Estimated by a model fitted to DFT

cubic HfN (100)/chalcopyrite CuInTe$_{2}$ (001)
functional: ML-predicted r2SCAN+rVV10
remark: this method failed a lab check: work of separation
work of interfacial separation: 1.49 J/m2

Fm-3m LuS(100) on P-4m2 InGaSb2(100) [zincblende (110)]
functional: ML-predicted r2SCAN+rVV10
remark: this method failed a lab check: work of separation
work of interfacial separation: 1.03 J/m2

perovskite Ti$_{3}$AlN (110)/body-centered cubic Na (110)
functional: ML-predicted r2SCAN+rVV10
work of interfacial separation: 1.13 J/m2

P63/mmc Ti2InN(0001) on I41/amd Sn(101)
functional: ML-predicted r2SCAN+rVV10
work of interfacial separation: 3.39 J/m2

P63/mmc Tl(10-11) on Fm-3m Cu(111)
functional: ML-predicted r2SCAN+rVV10
work of interfacial separation: 1.77 J/m2

orthorhombic Ru$_{4}$Si$_{3}$ (001)/hexagonal Ho (10-10)
functional: ML-predicted r2SCAN+rVV10
work of interfacial separation: 3.94 J/m2

rhombohedral Bi$_{4}$Se$_{3}$ (0001)/D019 Ti$_{3}$Al (0001)
functional: ML-predicted r2SCAN+rVV10
work of interfacial separation: 2.65 J/m2

tetragonal Ni$_{3}$P (110)/tetragonal V$_{8}$N (100)
functional: ML-predicted r2SCAN+rVV10
work of interfacial separation: 4.59 J/m2

I-42m Cu2ZnGeS4 (110) on a C2/c SrSiO3 (11-1) substrate
functional: ML-predicted r2SCAN+rVV10
work of interfacial separation: 0.5 J/m2

hexagonal Ti (10-10)/TiO$_{2}$ (101) [I4$_{1}$/amd]
functional: ML-predicted r2SCAN+rVV10
remark: this method failed a lab check: work of separation
work of interfacial separation: 3.37 J/m2

MoB (110)/K (110) interface
functional: ML-predicted r2SCAN+rVV10
remark: this method has passed no lab check, and failed one on pairs that react
work of separation (WoS): 1.24 J/m2

trigonal La$_{2}$O$_{3}$ (0001)/orthorhombic Ag$_{2}$SeO$_{4}$ (001)
functional: ML-predicted r2SCAN+rVV10
work of interfacial separation: 0.91 J/m2

rhombohedral Ga$_{2}$O$_{3}$ (10-11)/yellow TlI (010)
functional: ML-predicted r2SCAN+rVV10
work of interfacial separation: 0.5 J/m2

cubic LaPt$_{2}$ (111)/orthorhombic LaRhO$_{3}$ (110)
functional: ML-predicted r2SCAN+rVV10
remark: this method failed a lab check: work of separation
work of interfacial separation: 3.94 J/m2

A15 W (110)/cubic LaH$_{2}$ (110)
functional: ML-predicted r2SCAN+rVV10
work of interfacial separation: 2.24 J/m2

B2 YbIn (110)/tetragonal CuGaS$_{2}$ (110)
functional: ML-predicted r2SCAN+rVV10
remark: this method failed a lab check: work of separation
work of interfacial separation: 1.56 J/m2

cubic VH$_{2}$ (110)/hexagonal WC (10-10)
functional: ML-predicted r2SCAN+rVV10
work of interfacial separation: 4.32 J/m2

Fm-3m HgPo(100) on P42/mnm MoO2(001)
functional: ML-predicted r2SCAN+rVV10
work of interfacial separation: 1.29 J/m2

P63/mmc Ti2InN(0001) on P-31m PbSb2O6(11-20)
functional: ML-predicted r2SCAN+rVV10
remark: this method failed a lab check: work of separation
work of interfacial separation: 5.02 J/m2

Ti$_{2}$N (101)/Co (0001) interface
functional: ML-predicted r2SCAN+rVV10
remark: this method has passed no lab check, and failed one on pairs that react
work of separation (WoS): 3.31 J/m2

F-43m InSb(100) on F-43m TbNiSb(110)
functional: ML-predicted r2SCAN+rVV10
work of interfacial separation: 1.29 J/m2

cubic Na$_{2}$S (111)/tetragonal La$_{2}$O$_{2}$Te (102)
functional: ML-predicted r2SCAN+rVV10
work of interfacial separation: 0.57 J/m2

I4/mcm Hf2Ge(211) on P-3m1 PdTe2(0001)
functional: ML-predicted r2SCAN+rVV10
work of interfacial separation: 1.88 J/m2

I4/m Nb5Se4(110) on Cccm SrGa2Te4(010)
functional: ML-predicted r2SCAN+rVV10
remark: this method failed a lab check: work of separation
work of interfacial separation: 0.36 J/m2

rhombohedral Bi$_{4}$Se$_{3}$ (0001)/tetragonal Ti$_{5}$Te$_{4}$ (110)
functional: ML-predicted r2SCAN+rVV10
work of interfacial separation: 0.45 J/m2

SrO (001)/Pt$_{3}$Sn (111) interface
functional: ML-predicted r2SCAN+rVV10
remark: this method failed a lab check: a work of adhesion's change between two substrates
work of separation (WoS): 1.05 J/m2

body-centered cubic Mo (110)/cubic Laves phase LuIr$_{2}$ (100)
functional: ML-predicted r2SCAN+rVV10
work of interfacial separation: 4.72 J/m2

hexagonal Nd$_{2}$O$_{3}$ (0001)/tetragonal Tb$_{2}$O$_{2}$Te (101)
functional: ML-predicted r2SCAN+rVV10
work of interfacial separation: 1.18 J/m2

orthorhombic PdSi (111)/hexagonal Co (10-10)
functional: ML-predicted r2SCAN+rVV10
work of interfacial separation: 4 J/m2

hcp Er (10-11)/pyrite-type PdAs$_{2}$ (100)
functional: ML-predicted r2SCAN+rVV10
work of interfacial separation: 3.4 J/m2

pyrochlore Gd$_{2}$Sn$_{2}$O$_{7}$ (110)/cubic CdSe (110)
functional: ML-predicted r2SCAN+rVV10
work of interfacial separation: 0.53 J/m2

cubic Rb$_{2}$SnCl$_{6}$ (100)/SiO$_{2}$ (100) [I-42d]
functional: ML-predicted r2SCAN+rVV10
work of interfacial separation: 1.1 J/m2